ML estimates for known or invented materials (not calculations)

Calculations on manganese monosilicide in Cmcm with ML-r2SCAN yield a shear modulus of 91 GPa.